CaSi2 (space group Fd-3m) was studied in ML-r2SCAN meta-GGA (remark: without LO-TO splitting), where its ω$_{max}$(Γ) equals 390 cm^-1.
Within ML-r2SCAN+rVV10, ZrSi$_6$MoSe$_8$S$_8$ (space group P-6m2) (remark: without LO-TO splitting) is found to have an ω$_{max}$(Γ) of 602 cm^-1.